Learned estimates of DFT results for known or invented materials (not calculations)

Calculations on Au4Sn2GeBi in I4/mmm with ML-r2SCAN meta-GGA yield a lowest plasmon frequency of 10.4 eV.
Calculations on Cr2GeNiO6 in Pnma, no. 62 with ML-r2SCAN+U shifted to the HSE06 gap yield an optical absorption edge at 10 μm⁻¹ (direct transitions only) of 4.81 eV.
With ML-r2SCAN meta-GGA, we obtain for Pd3Ga4 in R3 an Im(ε) at 633 nm of 28.8.
With ML-r2SCAN meta-GGA, we obtain for CaCdNa8O6 in Cm, no. 8 an E_coh of 3.38 eV/atom.
With ML-r2SCAN+U, we obtain for GaO15V10 in Cmce, no. 64 an energy distance to the next-lowest conduction band with the same spin orientation of 0.00 eV.
With ML-r2SCAN meta-GGA, we obtain for PdGa12Au3 in Pm a visible transmittance T_vis at a film thickness of 10 nm of 12.2 %.
With ML-r2SCAN+rVV10, we obtain for Ba3Pr2Y4As9 in Pm a lowest plasmon frequency of 13.7 eV.
Calculations on AgCuGa3 in I4mm, no. 107 with ML-r2SCAN+rVV10 yield a maximum magnetic moment on an individual atom of 0.227 μB.
Calculations on AgPuRbTe3 in P1, no. 1 with ML-r2SCAN+rVV10 shifted to the HSE06 gap yield an estimated absorption edge offset above Eg of 0.201 eV.
With ML-r2SCAN meta-GGA, we obtain for GaPtTa6 in Pm-3, no. 200 an Im ε_inter at ħω = 0.5 eV of 83.
With ML-r2SCAN meta-GGA, we obtain for AgNa2Sb in F-43m, no. 216 an elastic stiffness constant C44 of 28.9 GPa.
With ML-r2SCAN meta-GGA, we obtain for AuBaFP in C2/c, no. 15 an Im ε_inter at ħω = 5 eV of 5.05.